These calculated values have been blurred a little, so none is exact.

Q: What is the approximate HSE06+SOC electron barrier from the first layer into the second for GaAs/In0.3125Al0.6875As0.6875P0.3125 on GaAs(001)? A: 0.30 eV.
As for a pair made of an interstitial hydrogen atom and magnesium incorporated on the hafnium sublattice in ordered Hf<sub>0.5</sub>Zr<sub>0.5</sub>O<sub>2</sub> (Pc, No. 7, an ordered alloy) (remark: the host may rearrange around Mg_Hf(0)), the binding energy (positive if they attract) (between neutral defects) with approximate HSE comes out at about 4.77 eV.
According to approximate HSE, the metastable transition level above valence band (+4/+3) for a pair made of nitrogen incorporated on the oxygen sublattice and fluorine incorporated on the oxygen sublattice in monoclinic Ga<sub>2</sub>O<sub>3</sub> (remark: F_O–N_O(+4) may not be converged) equals 1.2 eV.
With approximate HSE, the metastable transition level above valence band (0/-1) for a pair made of an oxygen vacancy and a hafnium vacancy in ordered Hf<sub>0.5</sub>Zr<sub>0.5</sub>O<sub>2</sub> (Pc, No. 7, an ordered alloy) (remark: the host may rearrange around v_Hf–v_O(0)) is about 1.9 eV.
With approximate HSE, the energy relative to the main interface site (in place of Ge, in the first atomic layer of Ge) for P in place of Ge at the interface of GaAs on Ge(110) (1.46×10¹⁴ per cm²) is 0.0 eV.
The approximate r²SCAN value of the energy relative to the main interface site (as an interstitial, in the interface) for Na_i at the Si<sub>0.75</sub>Ge<sub>0.25</sub>/Si(110) heterointerface (1.19×10¹⁴ per cm²) (remark: the alloy is an ordered stand-in) is about 0.03 eV.
With the approximate HSE functional, the segregation energy (from the interior of In0.5Ga0.5P) for O in place of P at the interface of In0.5Al0.5P on In0.5Ga0.5P(001) (1.55×10¹⁴ per cm²) works out to about -0.85 eV.
We report the approximate r²SCAN top of the highest hop in which the guest moves for Ta migration by the vacancy mechanism in SnO2 (P42/mnm, rutile, on Sn's site, paired with a vacancy of Sn, charge -3) as 3.43 eV.
Note on a Sb<sub>2</sub>Te<sub>3</sub>(0001)/hexagonal BN(0001) heterostructure: valence offset (film less substrate) with approximate r2SCAN+rVV10 with HSE06 band edges is about 1.93 eV.
System: tantalum hopping between interstitial positions in 3C-SiC (F-43m, No. 216, 1+ charge state) (remark: r2SCAN's barrier changed by -0.30 eV from the smaller supercell to the larger, so it may not be converged in the cell's size; In r2SCAN, at the lowest form, the triplet lies only +0.33 eV from the closed shell before it relaxes, and it has a path only in the smaller cell); functional: approximate r²SCAN; migration barrier (in all three dimensions): about 1.6 eV.
The approximate r2SCAN+rVV10 with HSE06 band edges hole barrier from the lower sheet into the upper for Ca(OH)2 on PtTeS (remark: unreliable, as it has next to no gap; this method failed a lab check: barrier for holes) is about -0.70 eV.
In this work, the unrelaxed work of separation for Ni<sub>3</sub>Si on amorphous HfO<sub>2</sub> (remark: a learned potential made the glass) at the approximate r²SCAN level is 1.87 J/m².
Evaluating the solute-vacancy binding energy (positive if they attract) for Cu migration by the vacancy mechanism in Ru (P63/mmc, hcp, on Ru's site, paired with a vacancy of Ru) with approximate r²SCAN gives about 0.2 eV.
For a pair made of an interstitial hydrogen atom and sodium incorporated on the zinc sublattice in zinc-blende ZnS (F-43m, No. 216), the approximate HSE binding energy (positive if they attract) (Fermi level at the conduction band's bottom) is -0.6 eV.
The migration barrier (along [0 0 1]) for bromine hopping between interstitial positions in zircon-type ZrSiO<sub>4</sub> (I4<sub>1</sub>/amd, No. 141, 1- charge state) (remark: In r2SCAN a form with the displaced host atom further from the guest, or the host further rearranged, lies up to 1.1 eV below the lowest compact form), according to approximate HSE, is 0.00 eV.
The approximate HSE value of the transition level below conduction band (+2/+1) for a pair made of oxygen incorporated on the nitrogen sublattice and carbon incorporated on the gallium sublattice in wurtzite GaN is 0.51 eV.
Property: binding energy (positive if they attract) (between neutral defects); system: a pair made of an yttrium vacancy and hafnium incorporated on the yttrium sublattice in cubic Y<sub>2</sub>O<sub>3</sub>; approximate HSE value: about 3.56 eV.
